Estimates, from a fitted model

For each compound: ML-estimated refractive index; ML-estimated volume per atom [Å³]; ML-estimated shear modulus [GPa]; ML-estimated band gap E_g [electronvolts]; ML-estimated bulk modulus [GPa]
RbPbF₃ = 1.58, 20.8, 13.5, 4.65, 34.1
Ca₆Nd₄Nb₆O₂₇ = 2.09, 13.30, 63, 4.08, 124
CaH₄NF₃ = 1.43, 9.31, 17.1, 8.53, 34.3
Tm₄GeO₇ = 2.00, 13.40, 66, 4.38, 149
Se₃N₂O₁₄ = 1.69, 14.48, 11.0, 3.80, 17.9
RbIn(SiO₃)₂ = 1.67, 13.65, 48.4, 5.14, 84
W₀.₇₅Sn₀.₂₅Se₂ = 4.00, 22.1, 26.7, 1.11, 47.5
Cu₀.₉₉Ag₀.₀₁I (F4̄3m) = 2.32, 28.2, 14.0, 3.04, 36.7